# ML estimates for possibly hypothetical materials (not simulated directly)

[ML-r²SCAN with HSE06's shift] glassy AgGeTeSe (atomic ratio Ag:Ge:Te:Se = 13:20:25:42) (remark: a learned potential made the glass; this method failed a lab check): predicted Tauc band gap = 0.80 eV
[ML-r²SCAN with HSE06's shift] amorphous Zn12Te88 (remark: a learned potential made the glass; this method failed a lab check): predicted Tauc band gap = 0.58 eV
[ML-r²SCAN with HSE06's shift] glassy Nb₂₂.₄Si₆B₁.₅O₇₀.₁ (remark: a learned potential made the glass; this method failed a lab check): predicted Tauc band gap = 4.29 eV
[ML-r²SCAN with HSE06's shift] glassy GeAsSeS (atomic ratio Ge:As:Se:S = 10:35:42:13) (remark: a learned potential made the glass; this method failed a lab check): predicted Tauc band gap = 1.64 eV
[ML-r²SCAN with HSE06's shift] amorphous Ta39La34Hf27 oxide (remark: a learned potential made the glass; this method failed a lab check): predicted Tauc band gap = 5.06 eV
[ML-r²SCAN with HSE06's shift] amorphous Sn65In15Zn11Co9 oxide (remark: a learned potential made the glass; this method failed a lab check): predicted Tauc band gap = 2.25 eV
[ML-r²SCAN with HSE06's shift] glassy Hf₁₉.₃Al₁₇.₈O₅₈.₆N₄.₄ (remark: a learned potential made the glass; this method failed a lab check): predicted Tauc band gap = 4.87 eV
[ML-r²SCAN with HSE06's shift] glassy 58.7La₂O₃–41.3BaO (mol%) (remark: a learned potential made the glass; this method failed a lab check): predicted Tauc band gap = 4.51 eV